At the ML-r2SCAN level, TaNd3O7 (Cmcm, #63) shows a θ_D of 451 K.